These calculated values have been blurred a little, so none is exact

Calculations on Se on the Si sublattice with one Au atom in place of a host Si atom as its nearest neighbour in Si-I with approximate HSE06 yield a charge-conserving binding energy for Au_Si(-1) + Se_Si(0) → Au_Si–Se_Si(-1) of 1.33 eV.
Calculations on the 1NN complex of the Zn-on-Al substitution with the Zn-on-Al substitution in α-Al2O3 with approximate HSE06 yield a transition level below conduction band (-1/-2) of 6.48 eV.